Estimates for ideal, clean interfaces

formula	functional	remark	work of separation (WoS) [J m-2]
Fm-3m K2O(111) on Pnma YCuS2(001)	estimated r2SCAN+rVV10	-	0.8
film of GeF2(011) on BeO(11-20)	estimated r2SCAN+rVV10	-	0.8
film of TaAs2(20-1) on Co2FeAl(100)	estimated r2SCAN+rVV10	-	3.2
film of Hf2N2S(0001) on AlN(0001)A	estimated r2SCAN+rVV10	-	3.5
Pm-3m YbHg(110) on Fd-3m LaNi2(111)	estimated r2SCAN+rVV10	-	1.9
film of AgGaTe2(110) on InS(010)	estimated r2SCAN+rVV10	-	0.6
film of Ba3SnO(100) on Ca2Ta2O7(100)	estimated r2SCAN+rVV10	this method failed a lab check: work of separation	1.4
Fm-3m Rb2SnCl6(100) on I-42d SiO2(100)	estimated r2SCAN+rVV10	-	1.1